ML-DFT (r2SCAN) gives amorphous Si30.7Ca14.5O12.6N42.2 (remark: a learned potential made the glass) a static dielectric constant of 11.
ML-DFT (r2SCAN) predicts that La3Yb3Si3Pt8 (Cmmm) has a predicted band gap of 0.0 eV.
ML-DFT (r2SCAN) predicts that amorphous tungsten-titanium-iridium (70 at.% W, 25 at.% Ti and 5 at.% Ir) (remark: a learned potential made the glass; the modulus is about 15% above a fully relaxed glass's) has a Young's modulus of 185 GPa.
ML-r2SCAN+rVV10 predicts that half-Heusler ZrCoBi (110) with an orthorhombic Pd3S (001) overlayer (remark: this method failed a lab check) has a work of separation of 2.8 J/m².
ML-r2SCAN0 gives Zn2Si3O8 (P4332) a predicted band gap of 7.4 eV.
ML-r2SCAN+rVV10 with HSE06 band edges predicts that hexagonal MoTe2 (0001) covered by cubic GeTe (100) has a valence offset (film less substrate) of 0.8 eV.
ML-DFT (r2SCAN) predicts that La2Tc3As (#194) has a phonon-limited resistivity at 300 K of 76 μΩ cm.
ML-DFT (r2SCAN) gives a dilute Au solute in Rh (#225) a heat of solution from its element of 0.8 eV.
ML-r2SCAN+rVV10 predicts that amorphous Cu52Zr24Al17Ta7 oxide (remark: a learned potential made the glass) has a formation energy of -2.5 eV/atom.
ML-r2SCAN+rVV10 gives amorphous B:H (9 at.% H, 3.318 g/cc) (remark: a learned potential made the glass) a Young's modulus of 657 GPa.
ML-r2SCAN+rVV10 gives amorphous Te-Mg-Ti-O (cation ratio Te:Mg:Ti = 47:36:17) (remark: a learned potential made the glass) a density of 4.7 g/cm³.
ML-r2SCAN+D3 predicts that amorphous antimony-selenium (31 at.% Sb and 69 at.% Se) (remark: a learned potential made the glass) has a predicted gap without tail states of 1.0 eV.
ML-r2SCAN+rVV10 with HSE06 band edges gives the hexagonal WN (10-10)/rhombohedral KSmS2 (10-14) interface, lattice match 2 (remark: this method failed a lab check; 4f levels left out) an electron barrier of 1.5 eV.
ML-DFT (r2SCAN) gives YInCu5PO8 (#164) a formation energy of -1.6 eV/atom.
ML-hybrid DFT (HSE06) gives Cs2PdMoS4 (#70) a predicted band gap of 1.4 eV.
ML-hybrid DFT (HSE06) predicts that Sn(PO4)F (#85) has a predicted band gap of 5.1 eV.
ML-r2SCAN+rVV10 predicts that Au (001)/Bi2O3 (−101) (remark: this method failed a lab check) has a work of separation of 0.7 J/m².
ML-r2SCAN+U+rVV10 gives an Al5Ba9(10-2) slab (#2) a surface energy of 0.5 J/m2.
ML-DFT (r2SCAN) gives SrZr3Mn11Te6Pt (P1) a plasma frequency of 1.2 eV.
ML-r2SCAN+rVV10 gives amorphous In-Zn-Ti-O (cation ratio In:Zn:Ti = 57:31:12) (remark: a learned potential made the glass) a Young's modulus of 105 GPa.
ML-r2SCAN+rVV10 predicts that amorphous Zn-La-Hf-Sn-O (cation ratio Zn:La:Hf:Sn = 65:22:10:3) (remark: a learned potential made the glass) has a density of 6.4 g/cm³.
ML-r2SCAN+U gives Ni(IO3)2 (Pa-3) a hole mass of 9 m_e.
ML-r2SCAN+rVV10 predicts that Li2Hf(OH)6 (#147) (remark: without LO-TO splitting) has a highest zone-center phonon frequency of 3775 cm-1.
ML-DFT (r2SCAN) gives IrSb on amorphous SiO2 (remark: a learned potential made the glass) a unrelaxed work of separation of 0.0 J/m².